Ti$_2$SbIr$_6$Pd$_3$ [P1] | ML-r²SCAN | ħω_p: 2.7 eV
Sr2NbVF14 [Cc] | ML-r2SCAN+rVV10 | effective mass (holes): 17 m_0
ordered Rb$_{0.25}$Na$_{0.75}$AlSiO$_4$ [P6$_3$] | ML-r²SCAN | effective mass (holes): 10 m_0
Zn7Ga5GeSb3N16 [Pmn21], temperature: 300 | ML-r²SCAN | κ$_L$ (avg., isotopically pure, 300 K, r2SCAN-BTE): 52 W/m-K
BaZr$_2$ [R-3m] | ML-r²SCAN | ρ(300 K): 90 μΩ-cm
amorphous Al$_{0.62}$La$_{0.29}$Si$_{0.09}$O$_{1.545}$ | ML-r²SCAN (remark: a learned potential made the glass) | estimated E$_g$ including tail states: 4.2 eV
C26H22O10 [P-1] | ML-HSE | estimated energy band gap: 3.3 eV
amorphous Y$_{0.48}$Si$_{0.35}$Sr$_{0.1}$Ti$_{0.07}$O$_{1.66}$ | ML-HSE (remark: a learned potential made the glass) | estimated E$_g$ including tail states: 4.9 eV